# Estimates from a network trained on simulations (not first-principles results)

formula & method & remark & result \\
\hline
LiI (110)/MgSe (100) interface & ML-r²SCAN+rVV10 with HSE06 band edges & - & VBO (LiI − MgSe) -0.69 eV \\
BaHCl (001)/cubic CdS (110) interface & ML-r²SCAN+rVV10 with HSE06 band edges & - & VBO (BaHCl − CdS) -0.22 eV \\
CsAuCl3 (112)/BP (110) interface & ML-r²SCAN+rVV10 with HSE06 band edges & - & VBO (CsAuCl3 − BP) -0.03 eV \\
NaCl (110)/AgRhSe2 (110) (I-42d) interface & ML-r²SCAN+rVV10 with HSE06 band edges & - & VBO (NaCl − AgRhSe2) -2.97 eV \\
Fm-3m SrF2(111) on Fm-3m Mg2Si(110) & ML-r²SCAN+rVV10 with HSE06 band edges & - & VBO (SrF2 − Mg2Si) -6.75 eV \\
K2HgO2 (001)/RbSmO2 (0001) interface & ML-r²SCAN+rVV10 with HSE06 band edges & 4f levels left out & VBO (K2HgO2 − RbSmO2) -1.12 eV \\
rhombohedral BaTiO3 (11-20)/InGaZnO4 (11-20) interface & ML-r²SCAN+rVV10 with HSE06 band edges & - & VBO (BaTiO3 − InGaZnO4) -0.27 eV \\
F-43m InP(111)A on P63/m Si3N4(10-10) & ML-r²SCAN+rVV10 with HSE06 band edges & - & VBO (InP − Si3N4) 1.19 eV \\